Right, the ML-estimated IP of NiPTe3 is 5.2 eV.